# Surrogate-model predictions for materials that may not exist

Task: estimate the ML-r2SCAN+rVV10 result for a Cu3Al(001)/V2B3(111) stack.
Answer: ΔΦ (Cu3Al relative to V2B3) 0.0 eV